Calculated results with some random noise added

1. ferroelectric orthorhombic HfO2, H–La complex (H(i)–La(Hf)): approximate HSE06 hybrid DFT (remark: the host may rearrange around La_Hf–H_i(+2); the host may rearrange around La_Hf(+1)) binding energy (positive if they attract) (La_Hf(+1) + H_i(+1) → La_Hf–H_i(+2)) 0.11 eV